Compound; Method; Work of adhesion W_adh for rigid separation [J/m2]
1L WSi2N4/ZrN (100) interface; ML-r2SCAN+rVV10; 0.61
monolayer PtSe2 on Sn(100); ML-r2SCAN+rVV10; 0.49
1L WSe2/Cu (111) interface; ML-r2SCAN+rVV10; 0.78
1L InSe/Hf (0001) interface; ML-r2SCAN+rVV10; 4.65